| compound | symmetry | case | theory | remark | result |
|---|---|---|---|---|---|
| BAs (boron arsenide) | F-43m | Ge substituting for B (GeB) | an ML model of the study of a defect (r2SCAN, against HSE06's band edges) | further charges may be stable | defect formation energy at mid-gap under the most favorable growth conditions 2.17 eV |
| MgAl₂O₄ (magnesium aluminate) | Pnma | Br substituting for O (BrO), growth conditions most conducive to defect formation | ML-r2SCAN with HSE06 band edges | further charges may be stable | defect formation energy at mid-gap 3.71 eV |
| Sc₂MnBaS₅ | Pbam | native S interstitial (Sᵢ), growth conditions most conducive to defect formation | ML-r2SCAN with HSE06 band edges | further charges may be stable | defect formation energy at mid-gap 1.18 eV |
| Mg₂PbO₄ | P2₁/c | Bi substituting for Pb (BiPb), growth conditions most conducive to defect formation | ML-r2SCAN with HSE06 band edges | further charges may be stable | defect formation energy at mid-gap 0.00 eV |
| Cu₂SiSeS₂ | Imm2 | Sb substituting for Se (SbSe), growth conditions most conducive to defect formation | ML-r2SCAN with HSE06 band edges | further charges may be stable | defect formation energy at mid-gap 1.22 eV |
| AgLaOTe | P4/nmm | H at an interstitial site (Hᵢ) | an ML model of the study of a defect (r2SCAN+rVV10, against HSE06's band edges) | further charges may be stable | defect formation energy at mid-gap under the most favorable growth conditions 1.87 eV |
| SrAl2As2H2O10 | I4/mmm | interstitial Sr, in the growth that favours it most | ML-r2SCAN with HSE06 band edges | further charges may be stable | defect formation energy at mid-gap 4.59 eV |
| Cd₃TeSe₂ | Cc | Te vacancy (VTe), growth conditions most conducive to defect formation | ML-r2SCAN+rVV10 with HSE06 band edges | further charges may be stable | defect formation energy at mid-gap 1.54 eV |
| Sr2HfO4 | P42/ncm | Nb on Hf's site | an ML model of the study of a defect (r2SCAN, against HSE06's band edges, with one trapped carrier's self-interaction removed) | further charges may be stable | defect formation energy at mid-gap under the most favorable growth conditions -0.18 eV |
| AgBS₂ | P2₁ | P substituting for S (PS), growth conditions most conducive to defect formation | ML-r2SCAN+rVV10 with HSE06 band edges | further charges may be stable | defect formation energy at mid-gap 1.33 eV |
| SrB₂Nb₂O₉ | Cmc2₁ | B vacancy (VB), growth conditions most conducive to defect formation | ML-r2SCAN with HSE06 band edges | further charges may be stable | defect formation energy at mid-gap 3.71 eV |
| ZnMgS₂ | Pna2₁ | Ge substituting for S (GeS) | an ML model of the study of a defect (r2SCAN, against HSE06's band edges) | further charges may be stable | defect formation energy at mid-gap under the most favorable growth conditions 3.02 eV |
| ZnGeP₂ (zinc germanium phosphide) | I-42d | Al substituting for Ge (AlGe), growth conditions most conducive to defect formation | ML-r2SCAN with HSE06 band edges | further charges may be stable | defect formation energy at mid-gap -0.16 eV |
| Bi₄Ag₃RbSe₈ | Cc | Se vacancy (VSe) | an ML model of the study of a defect (r2SCAN+rVV10, against HSE06's band edges) | further charges may be stable | defect formation energy at mid-gap under the most favorable growth conditions 1.21 eV |
| ZnSiP₂ (zinc silicon phosphide) | I-42d | H at an interstitial site (Hᵢ), growth conditions most conducive to defect formation | ML-r2SCAN with HSE06 band edges | further charges may be stable | defect formation energy at mid-gap 1.73 eV |
| Cu2CdSiTe2S2 | Fmm2 | C on S's site, in the growth that favours it most | ML-r2SCAN with HSE06 band edges | further charges may be stable | defect formation energy at mid-gap 3.10 eV |